Estimates for ideal, clean interfaces

Compound	Functional	Remark	W_sep [J/m2]
ZrH2(101)/hexagonal GaN(11-20) junction	ML-estimated r²SCAN+rVV10	this method failed a lab check: work of separation	1.82
Sb2Te2Se(0001)/Rb2O(111) junction	ML-estimated r²SCAN+rVV10	-	0.34
RbGeI3(100)/BeTe(100) junction	ML-estimated r²SCAN+rVV10	-	0.69
Pm-3m PrCd(111) on Fd-3m LaRh2(111)	ML-estimated r²SCAN+rVV10	-	3.19
ZrNi3(0001)/YCu5(0001) junction	ML-estimated r²SCAN+rVV10	-	3.67
Ru(0001) on BaWO4(001) (scheelite structure)	ML-estimated r²SCAN+rVV10	this method failed a lab check: a work of adhesion's change between two substrates	0.92
CaAg(010)/IrO2(101) junction	ML-estimated r²SCAN+rVV10	-	2.54
NiAl(110) on RuB2(210) (ruthenium diboride structure)	ML-estimated r²SCAN+rVV10	this method has passed no lab check, and failed one on pairs that react	3.22
Fe3Al(100)/Al(110) junction	ML-estimated r²SCAN+rVV10	-	3.62
Hf(0001) on YSi(111) (CrB structure)	ML-estimated r²SCAN+rVV10	this method has passed no lab check, and failed one on pairs that react	2.76
TiAlN2(001) [rock salt (100)]/NdZn(100) junction	ML-estimated r²SCAN+rVV10	-	2.04
Zr(10-10)/LaCu2(0001) junction	ML-estimated r²SCAN+rVV10	-	3.28
P4/mbm Nb3B2(111) on P63/mmc TiSe(10-10)	ML-estimated r²SCAN+rVV10	-	2.83
I4/mmm In(110) on P-6m2 WC(10-11)	ML-estimated r²SCAN+rVV10	-	2.46
NbAs2(001)/SrSn(001) junction	ML-estimated r²SCAN+rVV10	-	1.8
PtSn2(111)/Sr2NI(11-20) junction	ML-estimated r²SCAN+rVV10	this method failed a lab check: work of separation	0.86